Estimates for ideal, clean interfaces

## CsCl-type PrCd(110) on antifluorite Na2O(110)
ML-r2SCAN+rVV10 results
remark: this method failed a lab check: work of separation
interface separation energy: 1.74 J m-2

## rhombohedral CaCO3(10-11) on rhombohedral NaNO3(10-11)
ML-r2SCAN+rVV10 results
interface separation energy: 0.93 J m-2